monoclinic Sr₄Ti₂SiSnN₈ (space group Cm); ML-DFT (r2SCAN); bulk modulus: 111 GPa
Dy2CuAg (space group Fm-3m); ML-DFT (r2SCAN); bulk modulus: 77 GPa
triclinic As₂Tl₂H₇ (space group P1̄); ML-DFT (r2SCAN); bulk modulus: 9.1 GPa
monoclinic Hf₁₅SbSi₁₆ (space group Cm); ML-DFT (r2SCAN); bulk modulus: 150 GPa
tetragonal ScMn₂Sn₂ (space group I4/mmm); ML-DFT (r2SCAN); bulk modulus: 66 GPa
trigonal Ga₂WCN₂ (space group P3m1); ML-DFT (r2SCAN); bulk modulus: 222 GPa
cubic MnNiRuAl (space group F4̄3m); ML-DFT (r2SCAN); bulk modulus: 193 GPa
triclinic PdW₇Se₁₆ (space group P1); ML-r²SCAN+rVV10; bulk modulus: 47.3 GPa
tetragonal SrMg₄Ag₂ (space group P4₂/mnm); ML-r²SCAN+rVV10; bulk modulus: 45.1 GPa
orthorhombic Y₂FeC₂ (space group Pnma); ML-DFT (r2SCAN); bulk modulus: 111 GPa
tetragonal Zr₁₆AlGa₃C₈ (space group P4̄2m); ML-DFT (PBEsol); bulk modulus: 152 GPa
Zn(NH3)2C2O4 (space group C2/c); ML-r²SCAN+U+rVV10; bulk modulus: 24.8 GPa